Machine-learning estimates, not calculations

ML-r2SCAN+rVV10 predicts that tetragonal AlInAs2(001) [zincblende (100)]/tetragonal AlInP2(100) [zincblende (110)] has an ideal work of separation (W_sep) of 0.92 J/m^2. ML-r2SCAN+rVV10 gives monoclinic Ir4Si5(001)/trigonal Ac2O3(01-11) (remark: this method failed a lab check: work of separation) an ideal work of separation (W_sep) of 1.47 J/m^2.